Estimates, from a fitted model

# ML-estimated bulk modulus B [GPa]; ML-estimated formation enthalpy [eV/atom]; ML-estimated modulus of rigidity [GPa]
FeBi₂S₄ is 40.0, -0.42, 19.6
LuNO4 is 90, -1.75, 33.3
Na₂Sr(CO₃)₂ is 49.6, -2.20, 23.6
SrZnAsF is 62, -2.05, 34.0
Y₃Cu₁₂Pb₆O₂₅ is 127, -1.40, 45.0
MnPd₄ is 162, -0.24, 55
Co₂Te₃MoO₁₄ is 87, -1.33, 49.5
Y₃Cu₂In is 68, -0.42, 33.2